Surrogate-model predictions for materials that may not exist (not first-principles results)

When AlCu6BrO4 (P-31c) (at 300 K) is calculated with ML-r2SCAN+rVV10, the four phonon percent of heat carrying phonons scattering is 19.5.

When YIr2GaGe (P4/nmm) is calculated with ML-r2SCAN meta-GGA, the interband ε2 (1 eV) is 26.9.